These calculated values have been blurred a little, so none is exact

β-Si3N4 in P63/m, interstitial H atom next to a single H interstitial
functional: approximate HSE06
+2/0 level relative to the VBM: 1.07 eV

corundum (Al2O3), Ca at a site normally held by Al with substitutional Si on the Al site as its nearest neighbour
functional: approximate HSE06
transition level above valence band (+2/+1): 0.42 eV

wurtzite GaN in P63mc, Ge on Ga's site next to interstitial N
functional: approximate HSE06
binding energy for E_F pinned at the conduction band's bottom: 1.1 eV

wurtzite AlN, 1NN complex of S at a site normally held by N with the N vacancy
functional: approximate HSE06
ε(0/-1) − E_V: 4.92 eV

ZrSiO4 in I41/amd, Ge migration by the interstitial mechanism, zircon-type, charge +4
functional: approximate r2SCAN
remark: r2SCAN's barrier changed by +0.51 eV from the smaller supercell to the larger, so it may not be converged in the cell's size
migration barrier (along [0 0 1]): 0.82 eV

MgO in Fm-3m, Ga_Mg-Li_Mg complex
functional: approximate HSE06
pair binding energy at total charge +1: 0.19 eV

zinc-blende GaAs in F-43m, Be on Ga's site next to Ga on As's site
functional: approximate HSE06
binding energy (positive if they attract) (Be_Ga(-1) + Ga_As(+1) + h⁺ → Be_Ga–Ga_As(+1)): 0.88 eV

polar orthorhombic HfO2, nearest-neighbor pair of magnesium replacing a hafnium atom and substitutional aluminum on the hafnium sublattice
functional: approximate HSE06
remark: the host may rearrange around Al_Hf–Mg_Hf(-1); the host may rearrange around Mg_Hf(0)
binding energy (positive if they attract) (Al_Hf(-1) + Mg_Hf(0) → Al_Hf–Mg_Hf(-1)): 1.23 eV